Machine-learning estimates, not calculations

ML-estimated r²SCAN+rVV10 predicts that the Nb₃Au(111) (Pm-3n)/NiMnSb(111) (F-43m) interface has an interfacial work of separation of 3.7 J m-2.

ML-estimated r²SCAN+rVV10 gives Fm-3m Pt(100) on I41/amd YSi2(001) an interfacial work of separation of 5.9 J m-2.

ML-estimated r²SCAN+rVV10 gives the TbMg(100) (Pm-3m)/lanthanum ferrite (100) (Pnma) interface (remark: this method failed a lab check: work of separation) an interfacial work of separation of 3 J m-2.

ML-estimated r²SCAN+rVV10 gives the strontium fluoride (111) (Fm-3m)/Ba₃P₂O₈(0001) (R-3m) interface an interfacial work of separation of 0.3 J m-2.

ML-estimated r²SCAN+rVV10 predicts that the MnIr(110) (P4/mmm)/alumina(11-23) (R-3c) interface (remark: this method failed a lab check: work of separation) has an interfacial work of separation of 2.1 J m-2.

ML-estimated r²SCAN+rVV10 predicts that the YGe(001) (Cmcm)/V₃B₂(201) (P4/mbm) interface has an interfacial work of separation of 2.8 J m-2.

ML-estimated r²SCAN+rVV10 predicts that the silver(111) (Fm-3m)/ThNi₂(10-10) (P6/mmm) interface has an interfacial work of separation of 2.5 J m-2.

ML-estimated r²SCAN+rVV10 gives rhodium silicide (001) (FeSi type) with a magnesium(0001) overlayer (remark: this method has passed no lab check, and failed one on pairs that react) an interfacial work of separation of 2.1 J m-2.

ML-estimated r²SCAN+rVV10 predicts that Pnma BaH2(100) on F-43m InAs(111)A has an interfacial work of separation of 1 J m-2.

ML-estimated r²SCAN+rVV10 predicts that the PrPt₂(110) (Fd-3m)/alumina(100) (C2/m) interface (remark: this method failed a lab check: work of separation) has an interfacial work of separation of 0.9 J m-2.

ML-estimated r²SCAN+rVV10 predicts that the Mo₃Te₄(10-11) (R-3)/ruthenium dioxide (110) (P4₂/mnm) interface has an interfacial work of separation of 0.9 J m-2.

ML-estimated r²SCAN+rVV10 predicts that the KHoS₂(0001) (R-3m)/BaMg₂As₂(0001) (P-3m1) interface has an interfacial work of separation of 0.3 J m-2.

ML-estimated r²SCAN+rVV10 predicts that calcium molybdate (001) (scheelite type) with a beryllium(0001) overlayer (remark: this method failed a lab check: a work of adhesion's change between two substrates) has an interfacial work of separation of 0.5 J m-2.

ML-estimated r²SCAN+rVV10 gives the magnesium metavanadate (10-1) (C2/m)/potassium aurate (011) (Pmmm) interface an interfacial work of separation of 0.6 J m-2.

ML-estimated r²SCAN+rVV10 predicts that carbon(0001) (graphite structure) with a lanthanum(111) overlayer (remark: this method failed its lab check) has an interfacial work of separation of 0.8 J m-2.

ML-estimated r²SCAN+rVV10 predicts that P6222 TaGe2(10-11) on R-3m KDyS2(0001) (remark: this method failed a lab check: work of separation) has an interfacial work of separation of 0.3 J m-2.

ML-estimated r²SCAN+rVV10 predicts that ruthenium dioxide (101) (rutile type) with an indium(101) overlayer (remark: this method has passed no lab check, and failed one on pairs that react) has an interfacial work of separation of 1.6 J m-2.

ML-estimated r²SCAN+rVV10 predicts that the barium orthoplumbate (001) (I4/mmm)/potassium chloride (100) (Fm-3m) interface has an interfacial work of separation of 0.8 J m-2.

ML-estimated r²SCAN+rVV10 gives the tungsten(110) (Im-3m)/yttrium monosilicide (010) (Cmcm) interface an interfacial work of separation of 2.7 J m-2.

ML-estimated r²SCAN+rVV10 predicts that the Nb₄O₅(101) (P4₂/nmc)/tantalum diarsenide (20-1) (C2/m) interface has an interfacial work of separation of 1.7 J m-2.

ML-estimated r²SCAN+rVV10 gives P42/mnm TaO2(100) on I-42d CuInS2(103) (remark: this method failed a lab check: work of separation) an interfacial work of separation of 1.1 J m-2.

ML-estimated r²SCAN+rVV10 predicts that the Sb₂Te₂Se(0001) (R-3m)/zinc sulfide (10-10) (P6₃mc) [4H polytype] interface has an interfacial work of separation of 0.3 J m-2.

ML-estimated r²SCAN+rVV10 predicts that the iron palladium (001) (P4/mmm)/indium antimonide (110) (F-43m) interface (remark: this method failed a lab check: work of separation) has an interfacial work of separation of 1.9 J m-2.

ML-estimated r²SCAN+rVV10 predicts that the gallium nitride (110) (F-43m)/germanium selenide (001) (Pnma) interface has an interfacial work of separation of 1.1 J m-2.